Rough figures, taken from calculations and perturbed at random.

In this work, the ΔΦBn for phosphorus incorporated in the film on the silicon site surrounded by 6 titanium and 1 silicon atoms (site 13) in sample 8 of silicon contacted with amorphous Ti0.50Si0.50 at the approximate r2SCAN (Ansatz, unrelaxed, k points: 2) level is about 0.11 eV.
For reference, the approximate HSE06 + spin-orbit coupling ΔΦBn for a substitutional gallium impurity at the amorphous-Ti0.50Si0.50-on-Si contact (sample 14, atomic plane 2, Si site 3, first shell of 2 Ti and 4 Si) is about 0.01 eV.
Note on antimony incorporated in the film on the silicon site surrounded by 3 titanium and 2 silicon atoms (site 1) in sample 7 of silicon contacted with amorphous Ti0.50Si0.50: ΔΦBn with approximate HSE06 + spin-orbit coupling is about -0.1 eV.
Approximate r2SCAN (Ansatz, on VASP's structure) ΔΦBn for As_Si at the a-Ti0.50(Si,Ge)0.50/Si0.5Ge0.5 interface (wide sample 10, layer 3, site 2, nearest neighbors: 2 Ge, 2 Si): -0.30 eV.
